Surrogate-model predictions

1. P-3m1 ZrTe2(0001) on R-3m RbDyO2(0001): ML-predicted r²SCAN+rVV10 (remark: this method failed a lab check: work of separation) interfacial work of separation 0.36 J/m^2
2. ZnV2O6 (001) with a Ti5Se4 (100) overlayer: ML-predicted r²SCAN+rVV10 (remark: this method failed a lab check: work of separation) interfacial work of separation 0.94 J/m^2
3. Cu3NbS4 (110) with a LaCuO3 (11-20) overlayer: ML-predicted r²SCAN+rVV10 (remark: this method failed a lab check: work of separation) interfacial work of separation 1.38 J/m^2
4. Ba3As2O8 (0001) with a CuAl2 (211) overlayer: ML-predicted r²SCAN+rVV10 (remark: this method failed a lab check: work of separation) interfacial work of separation 0.48 J/m^2